Machine-learning estimates, not calculations

ML-estimated r²SCAN+rVV10 predicts that Pm-3m LaSn3(110) on Fm-3m K2PtCl6(110) (remark: this method failed a lab check: work of separation) has a work of separation of 1.33 J/m².
ML-estimated r²SCAN+rVV10 gives YSi(001)/PtTe$_{2}$(0001) a work of separation of 1.04 J/m².
ML-estimated r²SCAN+rVV10 gives cubic CdS(100)/PbSe(100) a work of separation of 0.65 J/m².
ML-estimated r²SCAN+rVV10 gives CaAg(010)/WN(10$\bar{1}$0) a work of separation of 1.78 J/m².